Rough figures, taken from calculations and perturbed at random.

Within approximate r²SCAN, the lowest energy found relative to the nearest pair (charge 0, 3.81 Å apart) for the Nb<sub>Sn</sub>-N<sub>O</sub> complex in rutile SnO<sub>2</sub> (No. 136) comes to about 0.5 eV.
For reference, the approximate r²SCAN lowest energy found relative to the nearest pair (charge +1, 3.96 Å apart) for the Re<sub>W</sub>-O<sub>S</sub> complex in 2H-WS<sub>2</sub> is about -0.01 eV.
As for the N<sub>Ge</sub>-In<sub>Ge</sub> complex in diamond-cubic Ge, the lowest energy found relative to the nearest pair (charge 0, 4.01 Å apart) with approximate r²SCAN comes out at 0.9 eV.
Entry for F on O's site next to Ga on Hf's site in HfZrO4 (Pc, an ordered alloy): approximate r²SCAN lowest energy found relative to the nearest pair (charge 0, 3.55 Å apart) = about 0.2 eV.
Note that the approximate r²SCAN lowest energy found relative to the nearest pair (charge +1, 4.31 Å apart) for the V<sub>O</sub>-Sc<sub>Zr</sub> complex in monoclinic ZrO<sub>2</sub> is 0.57 eV.
